1. amorphous Sn57Zn30Ga13 oxide: ML-r2SCAN+rVV10 (remark: a learned potential made the glass) mean bond length 2.03 Å
2. amorphous CSH (atomic ratio C:S:H = 57:34:9, 2.423 g/cm3): ML-r2SCAN+rVV10 (remark: a learned potential made the glass) mean bond length 1.72 Å